Machine-learning estimates, not calculations

When W_C–V_C pair with charge -1 in diamond is calculated with ML-r2SCAN, the migration enthalpy is 7.99 eV.